Values estimated by a neural network for real and hypothetical materials

[ML-r²SCAN+rVV10] tetragonal ditantalum silicide (101) grown on orthorhombic TlAgTe(001) (remark: this method failed a lab check): separation work = 2.1 J m⁻²
[ML-r²SCAN+rVV10] eulytine-type bismuth germanate (100) grown on hexagonal BaAgSb(0001) (remark: this method failed a lab check): separation work = 1.4 J m⁻²
[ML-r²SCAN] K3Na2InO4 [#14]: estimated energy gap = 2.6 eV
[ML-r²SCAN+rVV10 with HSE06 band edges] interface between nickel(001) and potassium magnesium fluoride (110) (cubic perovskite type): n-type Schottky barrier height = 3.4 eV
[ML-r²SCAN] TmNiC2 [Amm2], (010) surface: work function φ = 3.4 eV
[ML-r²SCAN+rVV10] CsRb2CaCl5 [#71]: estimated energy gap = 5.4 eV
[ML-r²SCAN+rVV10] Ga7AlSb8 [#2], Al–Ga antisite pair, charge: 0: antisite pair formation energy (nearby sites) = 0.0 eV
[ML-r²SCAN with HSE06's shift] amorphous Ga34S62Se4 (remark: a learned potential made the glass; this method failed a lab check): estimated band gap energy by the Tauc method = 2.4 eV
[ML-r²SCAN with HSE06's shift] amorphous Fe65Zn23Bi6Te6 oxide (remark: a learned potential made the glass; this method failed a lab check): estimated band gap energy by the Tauc method = 3.6 eV
[ML-r²SCAN+rVV10 with HSE06 band edges] Pm-3m NiAl(110) on Fm-3m BaS(100) (remark: this method failed a lab check): n-type Schottky barrier height = 0.7 eV
[ML-r²SCAN] Ga4Ge4S7O7 [P-1], (010) surface: surface energy γ = 0.4 J m⁻²
[ML-r²SCAN and PBEsol] GdLa2O4F [P4/mmm]: static dielectric constant ε0 = 23
[ML-r²SCANh] Mg6Ti6Ni4Ge9O40 [#121]: formation energy from the elements = -2.4 eV per atom
[ML-r²SCAN with HSE06's shift] amorphous Ga34Ti7S52Se7 (remark: a learned potential made the glass; this method failed a lab check): estimated band gap energy by the Tauc method = 2.0 eV
[ML-r²SCAN+rVV10 with HSE06 band edges] orthorhombic GaO2H(100) on hexagonal zinc sulfide (10-10): ΔEv (film relative to the substrate) = -2.6 eV
[ML-r²SCAN] Be3AlGa16Ni12 [#12]: intrinsic resistivity at 300 K = 14 μΩ·cm